Ce2VN3 in P-3m1, (10-12) facet by ML-r²SCAN → r²SCAN adsorption energy of N -0.7 eV
Ca2Al(SO4)2ClF2·4H2O in I4/m by ML-r²SCAN → average electron effective mass 0.5 m_e
Ge19Sb10Ga9Se62 glass by ML-r²SCAN+D3 (remark: a learned potential made the glass) → estimated band gap (tail states excluded) 1.7 eV
PdC (palladium monocarbide) in Fm-3m by ML-r²SCAN, quasi-harmonic to first order → α_V/3 at room temperature (r2SCAN) 10 ppm/°C
AmY7O12 in C2/c, Sc_Y defect, defect formation energy minimized over growth conditions by ML-r²SCAN with HSE06 band edges (remark: further charges may be stable) → formation energy (E_F = E_g/2) 0.2 eV
72SiO2–16SrO–6GeO2–6MgO glass (mol%) by ML-r²SCAN+rVV10 (remark: a learned potential made the glass) → E 64 GPa
GdScO2 in R-3m, (01-18) facet by ML-r²SCAN+rVV10 → WF 2.7 eV
amorphous Si48H28N24 at 2.251 g/cm³ by ML-r²SCAN+rVV10 (remark: a learned potential made the glass) → energy of formation from the elements -0.3 eV/atom
Zr8GaSnSb in Imm2, (010) facet by ML-r²SCAN+rVV10 → surface formation energy 1.8 J/m²
ZrCu5Ni7GeB4 in Pbam by ML-r²SCAN → plasma frequency 3.2 eV
Y3OBi in Cmcm, (130) facet by ML-r²SCAN → WF 3.2 eV
ScIr/α-Ga2O3(0001) stack by ML-r²SCAN → energy per unit interface area -1.2 J/m²
55SrO–45HfO2 glass (mol%) by ML-r²SCAN with HSE06's shift (remark: a learned potential made the glass; this method failed a lab check) → estimated optical band gap (Tauc) 5.1 eV
66.7SiO2–17.3Sc2O3–16La2O3 glass (mol%) by ML-r²SCAN (remark: a learned potential made the glass) → form. energy -3.3 eV/atom
PdCoO2(01-12) on a Si3Ni(112) (P-4m2) [diamond structure (110)] substrate by ML-r²SCAN+rVV10 (remark: this method failed a lab check) → work of separation 2.3 J/m²
C24H16W3N4O9 in C2 by ML-r²SCAN+rVV10 → average electron effective mass 9 m_e